Estimates from a network trained on simulations for known or invented materials (not simulated directly)

Within ML-DFT-r2SCAN, LaNi₂Ga₉ in P6/mmm is found to have a daylight transmittance of a 10 nm film of 14.6 %.

Within ML-DFT-r2SCAN, YCrSb₃ in Pbcm is found to have a daylight transmittance of a 10 nm film of 26.3 %.

InHf₆C₃S₆ in C2/m was studied in ML-DFT-r2SCAN, where its daylight transmittance of a 10 nm film equals 57.6 %.

Ca2ZnAl7 in P-4m2 was studied in ML-DFT-r2SCAN, where its daylight transmittance of a 10 nm film equals 12.3 %.

Cr₄AlZnC₂ in P6̄m2 was studied in ML-DFT-r2SCAN, where its daylight transmittance of a 10 nm film equals 25.1 %.

Within ML-DFT-r2SCAN, RuAgZn₂ in P4/mmm is found to have a daylight transmittance of a 10 nm film of 27.8 %.

Within ML-DFT-r2SCAN, Zr₈In₂Bi₂W₇N₅ in P4̄2m is found to have a daylight transmittance of a 10 nm film of 21.6 %.

Within ML-DFT-r2SCAN, Ba₃In₃Ga₄BiAu in Pm is found to have a daylight transmittance of a 10 nm film of 22.1 %.

Ni₂BeGa in P4/mmm was studied in ML-DFT-r2SCAN, where its daylight transmittance of a 10 nm film equals 38.8 %.

Within ML-DFT-r2SCAN, AgLaNi₆Pd₂B₂ in P4mm is found to have a daylight transmittance of a 10 nm film of 23.1 %.

SrNi3Zn9 in C2/m was studied in ML-DFT-r2SCAN, where its daylight transmittance of a 10 nm film equals 22.2 %.

Sr₂Ni₉Ga in Cmmm was studied in ML-DFT-r2SCAN, where its daylight transmittance of a 10 nm film equals 24.9 %.

Within ML-DFT-r2SCAN, La₂ScMoN in P4/mmm is found to have a daylight transmittance of a 10 nm film of 25.1 %.

Within ML-DFT-r2SCAN, La2Rh2PtSi3 in Amm2 is found to have a daylight transmittance of a 10 nm film of 32.5 %.

Within ML-DFT-r2SCAN, Ca3Al6Si3Ag6SbPt4 in P-4m2 is found to have a daylight transmittance of a 10 nm film of 35.5 %.

YTa₂Ru₃ in P2₁ was studied in ML-DFT-r2SCAN, where its daylight transmittance of a 10 nm film equals 17.0 %.

Within ML-r2SCAN+rVV10, In₇Co₃Bi₃AsP₄ in P321 is found to have a daylight transmittance of a 10 nm film of 16.5 %.

Within ML-r2SCAN+rVV10, Ba6Zn2Sc in Fmmm is found to have a daylight transmittance of a 10 nm film of 45.8 %.

Within ML-DFT-r2SCAN, LaZn₂GaLi in P4/nmm is found to have a daylight transmittance of a 10 nm film of 25.6 %.

LaSc₂MgRh₂ in P3̄m1 was studied in ML-DFT-r2SCAN, where its daylight transmittance of a 10 nm film equals 29.7 %.

Within ML-DFT-r2SCAN, TiNbB₄ in Immm is found to have a daylight transmittance of a 10 nm film of 28.5 %.

Within ML-DFT-r2SCAN, Ti₁₂Al₁₀Ga₁₅Au₅O₈ in Cm is found to have a daylight transmittance of a 10 nm film of 20.3 %.

BaInZn₂ in P4/m was studied in ML-DFT-r2SCAN, where its daylight transmittance of a 10 nm film equals 26.1 %.

SrPt₂In₅ in Immm was studied in ML-DFT-r2SCAN, where its daylight transmittance of a 10 nm film equals 22.9 %.